Surrogate-model predictions

Within ML-HSE06, a complex of barium replacing a silicon atom and an oxygen vacancy in α-quartz SiO2 in P3221 is found to have an energy lowering upon pairing, Ba_Si(0) + v_O(0) → Ba_Si–v_O(0) of 6.13 eV. In on Y's site next to Ti on Y's site in bixbyite Y2O3 was studied in surrogate HSE06, where its binding energy (positive if they attract) (In_Y(+1) + Ti_Y(+1) → In_Y–Ti_Y(+2)) equals 0.21 eV. The nearest-neighbour configuration of Ca on the W sublattice and Re on the W sublattice in 2H-WS2 in P63/mmc was studied in ML-predicted HSE06, where its binding energy (attraction positive) for Ca_W(-2) + Re_W(+1) → Ca_W–Re_W(-1) equals 1.08 eV. Indium in place of one zinc atom beside carbon replacing an oxygen atom in wurtzite ZnO was studied in ML-HSE06, where its charge-conserving binding energy for C_O(0) + In_Zn(+1) → C_O–In_Zn(+1) equals 0.23 eV. Within surrogate HSE06, a Ca_Zr substitution paired with an O vacancy in HfZrO4 in Pc (an ordered alloy) is found to have a binding energy (Fermi level at mid-gap) of 1.41 eV. The first-neighbour pair formed by one Ca atom in place of a host Ga atom and Na on the Ga sublattice in wurtzite GaN was studied in surrogate HSE06, where its binding energy when E_F lies at the valence band's top equals 0.98 eV. Within ML-HSE06, the Fe interstitial next to the Si-on-In substitution in bixbyite In2O3 in Ia-3 is found to have a binding energy (positive if they attract) (Si_In(+1) + Fe_i(0) → Si_In–Fe_i(+1)) of 0.54 eV. Within ML-estimated HSE06, a nearest-neighbor pair of a Be atom at an interstitial site and substitutional N on the O sublattice in HfO2 in Pca21 is found to have a binding energy of the complex formed via N_O(-1) + Be_i(-2) → N_O–Be_i(-3) of -0.07 eV.